According to ML-r²SCAN with HSE06 band edges, the Ru/SiGe(001) metal-semiconductor junction (remark: this method failed a lab check) has an n-type Schottky barrier height of 0.71 eV.
According to ML-r²SCAN+rVV10, amorphous Al65Ni35 oxide (remark: a learned potential made the glass) has an E of 143 GPa.
At the ML model of the study of adsorption in HSE06 (starting from r²SCAN's structures) level, the (010) surface of AgGeTe (space group Pbca) shows a H adsorption energy (HSE06) of 0.67 eV.
According to ML-r²SCAN with HSE06 band edges, V3Rh on BAs(110) (remark: this method failed a lab check) has an n-type Schottky barrier height of 1.34 eV.
At the ML-HSE06 level, Pb3C3I2 (space group Cmcm) shows a predicted band gap Eg of 0.72 eV.
According to ML-r²SCAN+rVV10, a-Se-Sb-Ge-Te (23 at.% Sb, 15 at.% Ge and 15 at.% Te, balance Se) (remark: a learned potential made the glass) has a density (d) of 4.98 g/cm³.
According to ML-r²SCAN+rVV10, Ti2Ni-type Mg2Pd has a plasma frequency of 4.16 eV.
According to ML-r²SCAN+rVV10 with HSE06 band edges, the Ca3BiN(110) (Pm-3m)/CuAlO2(10-10) (P6_3/mmc) interface has a valence band offset ΔEv (positive if lower in CuAlO2) of 3.23 eV.
At the ML-evGW0 level, Ti3GeO8 (space group C222) shows a predicted band gap Eg of 4.39 eV.
According to ML-r²SCAN, Ni6Cu3Al2Si (nickel copper aluminum silicide) (space group I4/mmm) has a predicted band gap Eg of 0.00 eV.
According to ML-DD-r²SCANH with spin-orbit coupling, RbBa2NpS5 (rubidium barium neptunium sulfide) (space group Immm) has a predicted band gap Eg of 1.72 eV.
At the ML-r²SCAN and HSE06 level, Y2GeS4 (space group Pnma) shows an εs of 23.4.
At the ML-r²SCAN level, the (10-1) BaTiGeO5 surface (space group C2/c) shows a surface energy σ of 0.84 J m⁻².
At the ML-r²SCAN level, Y in Ni at 650 K shows an intergranular segregation free energy of -1.69 eV.
According to ML-r²SCAN, quasi-harmonic to first order, Be8B4AsP3N16 (space group R3) has a mean linear thermal expansion coefficient at 300 K from r2SCAN of 2.8 10⁻⁶/K.
At the ML-r²SCAN+U+rVV10 and HSE06 level, MgF2 (magnesium fluoride) (space group R-3m) shows an εs of 4.83.